Estimates from a network trained on simulations for known or invented materials.

- F6GeRb2V (P4/m), (110) facet, from the bulk band edges: ML-r2SCAN ionization energy 3.3 eV
- AgAlCd2Se4 (I-42m), (001) facet, from the bulk band edges: ML-r²SCAN+rVV10 ionization energy 5.7 eV
- CaN6 (Fddd), (011) facet, from the bulk band edges: ML-HSE06 ionization energy 7.4 eV
- CdBi2O6 (P-31m), (0001) surface, from the bulk band edges: ML-HSE06 ionization energy 8.5 eV
- Ir2S3 (Pbcn), (010) surface, from the bulk band edges: ML-HSE06 ionization energy 6.3 eV
- Mg3MoN4 (P63mc), (21-30) surface, from the bulk band edges: ML-HSE06 ionization energy 5.4 eV
- FInP4Sb2 (C2/m), (20-1) facet, from the bulk band edges: ML-HSE06 ionization energy 5.7 eV
- O12WY6 (R-3), (11-20) facet, from the bulk band edges: ML-r2SCAN ionization energy 4.3 eV
- B2Br10Cl5La3 (I4/mmm), (001) facet, from the bulk band edges: ML-HSE06 ionization energy 8.1 eV
- Cl2H2KNO3Se6 (P-1), (01-1) facet, from the bulk band edges: ML-r²SCAN+rVV10 ionization energy 5.9 eV
- AgNaSe3Zr (P2_1/m), (11-1) facet, from the bulk band edges: ML-HSE06 ionization energy 4.7 eV
- Ge2O9Rb3RhSr4 (Cmcm), (011) facet, from the bulk band edges: ML-r2SCAN ionization energy 2.7 eV
- Ba2FeGeS5 (Pnma), (100) facet, from the bulk band edges: ML-HSE06 ionization energy 5.8 eV
- Ga7InSb8 (F-43m), (100) facet, from the bulk band edges: ML-r²SCAN+rVV10 ionization energy 4.4 eV
- C12H13N3O4S (P-1), (01-2) surface, from the bulk band edges: ML-HSE06 ionization energy 6.2 eV
- AlNO8SiY4 (P2_1/c), (001) facet, from the bulk band edges: ML-HSE06 ionization energy 5.9 eV
- Ag3CrF6 (R-3), (11-20) facet, from the bulk band edges: ML-r2SCAN ionization energy 6.1 eV
- Bi2IO4Pr (P4/mmm), (112) facet, from the bulk band edges: ML-HSE06 (remark: 4f levels left out) ionization energy 6.0 eV
- Al10O11 (I-43m), (100) surface, from the bulk band edges: ML-r²SCAN+U ionization energy 5.2 eV
- TlF (Cmcm), (001) surface, from the bulk band edges: ML-r²SCAN+rVV10 ionization energy 5.5 eV
- Ba3F2In2O5 (I4/mmm), (001) facet, from the bulk band edges: ML-r2SCAN ionization energy 3.3 eV
- O7SrW2 (P1), (010) facet, from the bulk band edges: ML-r2SCAN ionization energy 7.3 eV
- Na2Li2TiS4 (C2/m), (10-1) surface, from the bulk band edges: ML-r2SCAN ionization energy 5.0 eV
- Mn4SSe3 (P-1), (-112) facet, from the bulk band edges: ML-r²SCAN+rVV10 ionization energy 5.0 eV
- Ca2GeO4 (I4/mmm), (100) surface, from the bulk band edges: ML-HSE06 ionization energy 6.0 eV
- B2MgO24Si10 (Cc), (10-1) facet, from the bulk band edges: ML-r2SCAN ionization energy 8.1 eV
- Cr3F20Ga2In2V2 (P-1), (100) facet, from the bulk band edges: ML-HSE06 ionization energy 5.8 eV
- ZnSiP2 (Pna21), (100) surface, from the bulk band edges: ML-HSE06 ionization energy 5.9 eV
- NiS4Sc2 (Imma), (112) facet, from the bulk band edges: ML-r2SCAN ionization energy 5.7 eV
- AsCaRb (P6_3/mmc), (20-21) facet, from the bulk band edges: ML-r²SCAN+rVV10 ionization energy 2.6 eV
- BGdS3 (Pna2_1), (010) facet, from the bulk band edges: ML-r2SCAN ionization energy 6.6 eV
- Mg2N3Ta (C2/m), (111) facet, from the bulk band edges: ML-r2SCAN ionization energy 4.3 eV